formula & space group & theory & remark & result \\
\hline
ZnIr$_2$Ge & P3m1, No. 156 & ML-r²SCAN & - & ΔE$_f$ -0.2 eV/atom \\
amorphous zinc silicon oxynitride (Si/(Zn+Si) = 0.18, N/(N+O) = 0.47) & - & ML-r2SCAN with HSE06's shift & a learned potential made the glass; this method failed a lab check & estimated Tauc gap energy E$_T$ 2.4 eV \\
Fe$_4$LiNa$_3$O$_8$ & P422, No. 89 & ML-HSE06 & - & optical dielectric constant 3.7 \\
amorphous Ge$_{0.13}$Si$_{0.65}$As$_{0.22}$ & - & an ML model of a learned potential & - & mass density (ρ) 4.0 g cm⁻³ \\
Ag$_5$Pt$_3$ & Cmmm, No. 65 & ML-r²SCAN & - & shear modulus 46 GPa \\
MgSn5 & P31m & ML-PBEsol & - & estimated band-gap energy 0.0 eV \\
Nd$_5$NS$_4$ & R-3m, No. 166 & ML-r²SCAN & - & shear modulus 52 GPa \\
GaTlLi$_2$O$_4$(110) surface & C222$_1$, No. 20 & ML-r²SCAN & - & surface energy 0.8 J m-2 \\